Machine-learning estimates, not calculations

{"compound": "polar orthorhombic HfO₂", "space_group": "Pca2₁", "system": "complex of tungsten at the hafnium position and interstitial manganese", "method": "ML-predicted HSE06", "remark": "shallow levels aren't counted", "transition level ε(7+/6+) measured from the VBM [eV]": 0.55}
{"compound": "4H-SiC", "system": "complex of aluminum at the carbon position and aluminum at the carbon position", "method": "ML-HSE06", "remark": "shallow levels aren't counted", "transition level ε(2+/+) measured from the VBM [eV]": 0.66}
{"compound": "ordered Hf₀.₅Zr₀.₅O₂", "space_group": "Pc", "system": "complex of nitrogen at the oxygen position and interstitial copper, an ordered alloy", "method": "estimated HSE06", "E_bind for neutral pair from neutral constituents (positive = bound) [eV]": 3.8}
{"compound": "GaSb", "system": "silicon hopping between interstitial positions, +2 charge state", "method": "ML-predicted HSE06", "migration barrier [eV]": 1}
{"compound": "rutile SnO2", "space_group": "P42/mnm", "system": "Mo on Sn's site next to interstitial Sn", "method": "surrogate HSE06", "E_bind for Mo_Sn⁰ + Snᵢ²⁺ ⇌ (Mo_Sn–Snᵢ)²⁺ (positive = bound) [eV]": 1.13}
{"compound": "monoclinic ZrO2", "space_group": "P21/c", "system": "Cl on O's site next to Zn on Zr's site", "method": "ML-HSE06", "remark": "shallow levels aren't counted", "transition level ε(+/-) measured from the VBM [eV]": 1.16}
{"compound": "AlN", "system": "complex of arsenic at the nitrogen position and interstitial sodium", "method": "ML-estimated HSE06", "E_bind for As_N⁰ + Naᵢ⁻ ⇌ (As_N–Naᵢ)⁻ (positive = bound) [eV]": 0.79}
{"compound": "GaAs", "system": "complex of selenium at the arsenic position and silicon at the gallium position", "method": "ML-HSE06", "E_bind for Se_As⁺ + Si_Ga⁺ ⇌ (Se_As–Si_Ga)²⁺ (positive = bound) [eV]": -0.57}
{"compound": "beta-Si₃N₄", "system": "complex of carbon at the silicon position and interstitial lithium", "method": "ML-predicted HSE06", "remark": "shallow levels aren't counted", "transition level ε(-/3-) measured from the VBM [eV]": 4.8}
{"compound": "zircon-type HfSiO₄", "system": "phosphorus hopping between interstitial positions, +3 charge state", "method": "ML-estimated HSE06", "migration barrier [eV]": 1.87}
{"compound": "bixbyite In₂O₃", "system": "complex of calcium at the indium position and nitrogen at the oxygen position", "method": "estimated HSE06", "E_bind for Ca_In⁻ + N_O³⁺ ⇌ (Ca_In–N_O)²⁺ (positive = bound) [eV]": 1.87}
{"compound": "alpha-Al2O3", "space_group": "R-3c", "system": "Fe on Al's site next to Li on Al's site", "method": "ML-predicted HSE06", "E_bind for Fermi level at the valence band maximum (positive = bound) [eV]": -0.37}
{"compound": "LiTaO3", "space_group": "R3c", "system": "Ru migration by the interstitial mechanism, rhombohedral, charge +4", "method": "estimated HSE06", "migration barrier [eV]": 3}
{"compound": "β-Ga₂O₃", "system": "complex of zinc at the gallium position and an oxygen interstitial", "method": "surrogate HSE06", "remark": "shallow levels aren't counted", "transition level ε(+/0) measured down from the CBM [eV]": 3.38}
{"compound": "wurtzite ZnO", "space_group": "P63mc", "system": "Sn on Zn's site next to Ta on Zn's site", "method": "estimated HSE06", "remark": "shallow levels aren't counted", "transition level ε(5+/3+) measured down from the CBM [eV]": 1.36}
{"compound": "bixbyite Y₂O₃", "system": "complex of silicon at the yttrium position and tin at the yttrium position", "method": "surrogate HSE06", "remark": "shallow levels aren't counted", "transition level ε(0/2-) measured from the VBM [eV]": 4.81}
{"compound": "diamond (C)", "system": "complex of substitutional platinum and interstitial sodium", "method": "ML-estimated HSE06", "E_bind for neutral pair from neutral constituents (positive = bound) [eV]": 4.31}
{"compound": "Si", "system": "complex of substitutional selenium and interstitial manganese", "method": "ML-predicted HSE06", "remark": "shallow levels aren't counted", "transition level ε(2+/+) measured from the VBM [eV]": 0.18}
{"compound": "zinc-blende Si₀.₅Ge₀.₅", "system": "complex of aluminum at the silicon position and a germanium vacancy, an ordered alloy", "method": "surrogate HSE06", "E_bind for neutral pair from neutral constituents (positive = bound) [eV]": 0.97}
{"compound": "rutile TiO₂", "space_group": "P4₂/mnm", "system": "complex of carbon at the titanium position and interstitial nitrogen", "method": "surrogate HSE06", "remark": "shallow levels aren't counted", "transition level ε(4+/3+) measured from the VBM [eV]": 0.42}
{"compound": "2H-WS2", "space_group": "P63/mmc", "system": "F on S's site next to N on S's site", "method": "ML-estimated HSE06", "remark": "shallow levels aren't counted", "transition level ε(0/-) measured from the VBM [eV]": 1.26}
{"compound": "MgO", "space_group": "Fm-3m", "system": "F on O's site next to interstitial N", "method": "ML-predicted HSE06", "E_bind for F_O⁺ + Nᵢ⁰ ⇌ (F_O–Nᵢ)⁺ (positive = bound) [eV]": 0.23}
{"compound": "GaN", "system": "complex of interstitial fluorine and a gallium interstitial", "method": "surrogate HSE06", "E_bind for Fᵢ⁻ + Gaᵢ³⁺ ⇌ (Fᵢ–Gaᵢ)²⁺ (positive = bound) [eV]": 2.25}
{"compound": "tetragonal SnO", "system": "hafnium hopping between interstitial positions, +3 charge state", "method": "ML-estimated HSE06", "migration barrier [eV]": 1.32}